Cu3MnO4 (space group P41212) by ML-r2SCAN and HSE06 → ε$_{∞}$ 6.0
PuIn$_{3}$Br$_{6}$ (space group P1, #1) by ML-r2SCAN+U+rVV10 and HSE06 → ε$_{∞}$ 4.4
NaSe$_{3}$ (space group P$\bar{1}$, #2) by ML-r2SCAN and r2SCAN+rVV10 → ε$_{∞}$ 8
V$_{3}$PbO$_{8}$ (space group Cm, #8) by ML-HSE06 hybrid DFT → ε$_{∞}$ 5.3
W$_{2}$DyLiO$_{8}$ (space group P2/c, #13) by ML-r2SCAN meta-GGA → high-frequency dielectric constant ε$_{∞}$ (r2SCAN) 4.1
AlIn$_{2}$P$_{3}$ (space group Imm2, #44) by ML-r2SCAN meta-GGA → high-frequency dielectric constant ε$_{∞}$ (r2SCAN) 9
ScPtBiO$_{6}$ (space group P4$_{2}$nm, #102) by ML-r2SCAN meta-GGA → high-frequency dielectric constant ε$_{∞}$ (r2SCAN) 7.9
Ba3CaF8 (space group I4/mmm) by ML-HSE06 hybrid DFT → ε$_{∞}$ 2.2